# ML estimates for possibly hypothetical materials (not calculations)

[ML-r2SCAN with HSE06 band edges] ZnThAsN in Pmmn, Ca substituting for Zn (remark: further charges may be stable): (1+/0) level relative to the valence band maximum = 0.01 eV